Calculated results with some random noise added

The Al–Ge complex (AlZr–GeZr) in baddeleyite (ZrO2) was studied in approximate HSE06, where its E(−/3−) - E_VBM equals 3.65 eV.

C on Al's site next to Cl on O's site in α-Al2O3 in R-3c was studied in approximate HSE06 (remark: C_Al–Cl_O can rearrange into a lower defect), where its E(2+/+) - E_VBM equals 4.28 eV.

Within approximate HSE06, the Sn–H complex (Sn_In–H_i) in CuAu-type InGaAs2 (ordered alloy structure) is found to have an E(2+/0) - E_VBM of 0.31 eV.

Within approximate HSE06, the Te–vacancy complex (TeP–VGa) in 3C-GaP is found to have an E(−/2−) - E_VBM of 1.18 eV.

The H–H complex (H_i–H_i) in alpha-BeO was studied in approximate HSE06, where its E(2+/0) - E_VBM equals 3.72 eV.

Within approximate HSE06, the N–Si complex (NO–SiHf) in hafnon (HfSiO4) (remark: N_O–Si_Hf(+4) may not be converged) is found to have an E(4+/3+) - E_VBM of 0.89 eV.

The N–Sn complex (NGe–SnGe) in diamond-cubic Ge was studied in approximate HSE06, where its E(0/−) - E_VBM equals 0.41 eV.

Within approximate HSE06, the Mg–Ti complex (MgIn–TiIn) in c-In2O3 is found to have an E(+/0) - E_VBM of 0.55 eV.

Substitutional Ag (AgSi) in diamond cubic Si in Fd-3m, No. 227 was studied in approximate HSE06 (remark: at or just beyond a band edge in HSE06), where its E(2+/+) - E_VBM equals -0.38 eV.

Substitutional N on the O site (NO) in C-type Sc2O3 was studied in approximate HSE06, where its E(0/−) - E_VBM equals 2.4 eV.

N on O's site next to a vacancy of O in HfZrO4 in Pc (an ordered alloy) was studied in approximate HSE06 (remark: a level of N_O–v_O may be missing), where its E(−/2−) - E_VBM equals 5.31 eV.

Within approximate HSE06, As on Ga's site next to a vacancy of Ga in zinc-blende GaAs in F-43m (remark: As_Ga–v_Ga can rearrange into a lower defect) is found to have an E(0/−) - E_VBM of 0.59 eV.

Within approximate HSE06, a sulfur–zinc divacancy (VS–VZn) in zincblende ZnS (remark: the host may rearrange around v_S–v_Zn(+2)) is found to have an E(2+/0) - E_VBM of 0.03 eV.

The Si–Y complex (SiHf–YHf) in ferroelectric orthorhombic HfO2 was studied in approximate HSE06 (remark: the host may rearrange around Si_Hf–Y_Hf(+1); the host may rearrange around Si_Hf–Y_Hf(+2)), where its E(2+/+) - E_VBM equals 0.6 eV.

Within approximate HSE06, an oxygen divacancy (VO–VO) in α-quartz GeO2 in P3121, No. 152 (remark: v_O–v_O(+4) may not be converged; v_O–v_O(+2) may not be converged) is found to have an E(4+/2+) - E_VBM of 1.98 eV.

La vacancy in hexagonal La2O3 in P-3m1 was studied in approximate HSE06 (remark: the host may rearrange around v_La(-1)), where its E(−/3−) - E_VBM equals 1.54 eV.

Substitutional Cl on the Te site (ClTe) in ZnTe in F-43m, No. 216 was studied in approximate HSE06 (remark: the host may rearrange around Cl_Te(-1)), where its E(+/−) - E_VBM equals 1.78 eV.

The Ca–vacancy complex (CaAl–VAl) in 2H-AlN was studied in approximate HSE06 (remark: Ca_Al–v_Al(+1) can rearrange into a lower defect; the host may rearrange around Ca_Al–v_Al(+1); the host may rearrange around Ca_Al–v_Al(0); Ca_Al–v_Al can rearrange into a lower defect), where its E(+/0) - E_VBM equals 1.1 eV.

A vacancy of Ga next to a vacancy of Sb in zinc-blende GaSb in F-43m was studied in approximate HSE06, where its E(0/2−) - E_VBM equals 0.59 eV.

A defect pair of substitutional vanadium on the Si site and the H interstitial in 4H-SiC was studied in approximate HSE06, where its E(0/−) - E_VBM equals 2.55 eV.

The N–Na complex (NO–NaZn) in zincite (ZnO) was studied in approximate HSE06, where its E(2+/−) - E_VBM equals 0.95 eV.

Within approximate HSE06, the B–N complex (BSi–NO) in sinoite (Si2N2O) is found to have an E(+/0) - E_VBM of 0.81 eV.

Within approximate HSE06, the Sr–vacancy complex (SrLa–VAl) in rhombohedral perovskite LaAlO3 (remark: the host may rearrange around Sr_La–v_Al(+1); a lower state of Sr_La–v_Al(+1) may be missing; the host may rearrange around Sr_La–v_Al(0)) is found to have an E(+/0) - E_VBM of 0.78 eV.

The F–N complex (FO–NO) in alpha-quartz SiO2 was studied in approximate HSE06 (remark: F_O–N_O(+1) has rearranged away from the named sites; F_O–N_O(0) has rearranged away from the named sites), where its E(+/0) - E_VBM equals 1.12 eV.

Within approximate HSE06, the vacancy–O complex (V_Si–O_i) in β-Si3N4 (remark: v_Si–O_i(+2) can rearrange into a lower defect; v_Si–O_i can rearrange into a lower defect) is found to have an E(3+/2+) - E_VBM of -0.04 eV.

Within approximate HSE06, N on O's site next to Si on Y's site in cubic Y2O3 in Ia-3 is found to have an E(3+/2+) - E_VBM of 2.11 eV.

The Mg–vacancy complex (MgB–VN) in cubic BN was studied in approximate HSE06, where its E(2+/+) - E_VBM equals 0.78 eV.

The Ge–H complex (Ge_Ga–H_i) in beta-Ga2O3 in C2/m, No. 12 was studied in approximate HSE06, where its E(2+/0) - E_VBM equals 3.63 eV.

As on C's site next to S on C's site in C in Fd-3m was studied in approximate HSE06 (remark: As_C–S_C(+1) has rearranged away from the named sites; the host may rearrange around As_C–S_C(+1); As_C–S_C(0) has rearranged away from the named sites; the host may rearrange around As_C–S_C(0)), where its E(+/0) - E_VBM equals 2.53 eV.

The Fe–vacancy complex (FeGa–VGa) in wurtzite GaN in P63mc, No. 186 was studied in approximate HSE06, where its E(0/−) - E_VBM equals 1.18 eV.

The Y–Y complex (YTi–YTi) in anatase (TiO2) was studied in approximate HSE06, where its E(0/−) - E_VBM equals 1.74 eV.

Within approximate HSE06, the Se–Sn complex (SeP–SnIn) in zincblende InP in F-43m, No. 216 is found to have an E(+/0) - E_VBM of 1.65 eV.